* 1L gallium telluride in contact with zirconium ditelluride: ML-r2SCAN+rVV10 work of adhesion W_adh for rigid separation 0.2 J/m²
* monolayer PdS2 on TiC(100): ML-r2SCAN+rVV10 work of adhesion W_adh for rigid separation 0.6 J/m²
* 1L molybdenum diselenide in contact with zirconium silicon telluride: ML-r2SCAN+rVV10 work of adhesion W_adh for rigid separation 0.3 J/m²
* 1L gallium telluride in contact with dicalcium nitride: ML-r2SCAN+rVV10 work of adhesion W_adh for rigid separation 1.5 J/m²
* 1L hafnium diselenide in contact with vanadium ditelluride: ML-r2SCAN+rVV10 work of adhesion W_adh for rigid separation 0.3 J/m²
* monolayer PdS2 on Ta(100): ML-r2SCAN+rVV10 work of adhesion W_adh for rigid separation 7.2 J/m²
* 1L tungsten disulfide in contact with indium(001): ML-r2SCAN+rVV10 work of adhesion W_adh for rigid separation 0.4 J/m²
* 1L h-BN in contact with platinum(111): ML-r2SCAN+rVV10 work of adhesion W_adh for rigid separation 0.5 J/m²
* 1L tin selenide in contact with cobalt(101̄0): ML-r2SCAN+rVV10 work of adhesion W_adh for rigid separation 2.6 J/m²
* 1L bismuth oxychloride in contact with AuIn₂(111): ML-r2SCAN+rVV10 work of adhesion W_adh for rigid separation 0.3 J/m²
* 1L palladium diselenide in contact with CuZn(110): ML-r2SCAN+rVV10 work of adhesion W_adh for rigid separation 1.9 J/m²
* 1L gallium telluride in contact with chromium(100): ML-r2SCAN+rVV10 work of adhesion W_adh for rigid separation 3.3 J/m²
* 1L molybdenum diselenide in contact with Nb₂CS₂: ML-r2SCAN+rVV10 work of adhesion W_adh for rigid separation 0.4 J/m²
* 1L WSSe (S side down) in contact with cobalt(101̄0): ML-r2SCAN+rVV10 work of adhesion W_adh for rigid separation 1.1 J/m²
* 1L gallium(II) sulfide in contact with vanadium diselenide: ML-r2SCAN+rVV10 work of adhesion W_adh for rigid separation 0.3 J/m²
* 1L gallium(II) sulfide in contact with lead(110): ML-r2SCAN+rVV10 work of adhesion W_adh for rigid separation 0.3 J/m²
* 1L α-In₂Se₃ (tetrahedral indium down) in contact with PdBi₂: ML-r2SCAN+rVV10 work of adhesion W_adh for rigid separation 0.3 J/m²
* 1L tungsten disulfide in contact with ruthenium(0001): ML-r2SCAN+rVV10 work of adhesion W_adh for rigid separation 1.5 J/m²
* monolayer ZrS3 on ZrN(100): ML-r2SCAN+rVV10 work of adhesion W_adh for rigid separation 3.0 J/m²
* 1L bismuth oxychloride in contact with nickel(111): ML-r2SCAN+rVV10 work of adhesion W_adh for rigid separation 0.5 J/m²
* monolayer TiS3 on Ti2CCl2: ML-r2SCAN+rVV10 work of adhesion W_adh for rigid separation 0.3 J/m²
* 1L hafnium disulfide in contact with cobalt(0001): ML-r2SCAN+rVV10 work of adhesion W_adh for rigid separation 1.2 J/m²
* 1L germanium monosulfide in contact with 1T-TaSe₂: ML-r2SCAN+rVV10 work of adhesion W_adh for rigid separation 0.3 J/m²
* monolayer antimonene on Pb(100): ML-r2SCAN+rVV10 work of adhesion W_adh for rigid separation 0.4 J/m²